crystal; functional; remark; result
TiN (100) contact to 1L-MoSSe (S side down); ML-r²SCAN+rVV10 with HSE06 band edges; this method failed a lab check; electron barrier height 0.14 eV
(ZrO2)0.74(TiO2)0.26 glass; ML-r²SCAN+rVV10; a learned potential made the glass; mass density (ρ) 5.15 g/cm³